compound & symmetry & case & theory & VBM depth below vacuum [eV] \\
\hline
rhombohedral NiSnF6 & R-3 & (11-20)-oriented surface & ML-DFT-r2SCAN & 8.9 \\
orthorhombic NaMg2InSe4 & Pmn21 & (0 1 0)-oriented surface & ML-r²SCAN+rVV10 & 6.1 \\
monoclinic actinium bromide & P21/m & (0 0 1)-oriented surface & ML-r²SCAN+rVV10 & 7.5 \\
Al3FeSiGe3O14 & Pm & (201) surface & ML-r²SCAN+rVV10 & 7.3 \\